Estimates for ideal, clean interfaces

Q: What does surrogate r2SCAN+rVV10 give for orthorhombic Bi2TeO5(100) on a tetragonal BaO2(001) substrate?
A: The work of separation is 0.55 J m⁻².

Task: estimate the surrogate r2SCAN+rVV10 result for cubic TiN(100) on a rhombohedral Cs2O(0001) substrate (remark: this method failed a lab check: work of separation).
Answer: work of separation 0.35 J m⁻²

Q: What does surrogate r2SCAN+rVV10 give for I-42m V3S(101) on C2/c BiVO4(110) (remark: this method failed a lab check: work of separation)?
A: The work of separation is 2.36 J m⁻².

Task: estimate the surrogate r2SCAN+rVV10 result for bcc Ta(110) on a hexagonal MgTe(11-20) substrate (remark: this method failed a lab check: work of separation).
Answer: work of separation 1.59 J m⁻²

Task: estimate the surrogate r2SCAN+rVV10 result for cubic LuPd(111) on a rhombohedral RbDyS2(0001) substrate (remark: this method failed a lab check: work of separation).
Answer: work of separation 0.4 J m⁻²

Q: What does surrogate r2SCAN+rVV10 give for orthorhombic MoP2(010) on an enargite-type Cu3PSe4(110) substrate (remark: this method failed a lab check: work of separation)?
A: The work of separation is 0.56 J m⁻².

Task: estimate the surrogate r2SCAN+rVV10 result for Ag(001) on NaTaO3(010) (orthorhombic perovskite structure) (remark: this method failed a lab check: a work of adhesion's change between two substrates).
Answer: work of separation 0.57 J m⁻²

Task: estimate the surrogate r2SCAN+rVV10 result for monoclinic TaSb2(20-1) on a tetragonal Pd4S(110) substrate.
Answer: work of separation 2.85 J m⁻²